Learned estimates of DFT results (not simulated directly)

We ran ML-DFT (r2SCAN) on Na3CuNb2As2O12 [No. 86] and found that its ΔE_f is -1.99 eV per atom.
When a Nb (110)/BaF2 (111) (fluorite structure) stack is calculated with ML-r2SCAN+rVV10 (remark: this method failed a lab check), the work of separation is 0.66 J/m².
We ran ML-DFT (r2SCAN) on the (011) surface of Cu6SnO8 [Immm] and found that its specific surface energy is 0.94 J/m².
We ran ML-r2SCAN+rVV10 with HSE06 band edges on a K (110)/MgF2 (101) (rutile structure) stack and found that its Schottky barrier Φ_n is 1.30 eV.
We ran ML-r2SCAN with hybrid band edges on amorphous Al0.7P0.3O1.8 on 4H-SiC (remark: a learned potential made the glass; this method failed a lab check) and found that its conduction band offset (Al0.7P0.3O1.8 minus 4H-SiC) is 2.14 eV.
We ran ML-r2SCAN+rVV10 on Y2Zr2S7 [No. 227] and found that its ΔE_f is -2.09 eV per atom.
We ran ML-DFT (r2SCAN) on Co6ReNi2Pd2Ru [No. 156] and found that its ω_p is 4.09 eV.
We ran ML-r2SCAN+rVV10 on a-B-Nb-La-Ca-O (cation ratio B:Nb:La:Ca = 67:17:11:5) (remark: a learned potential made the glass) and found that its formation energy is -2.77 eV per atom.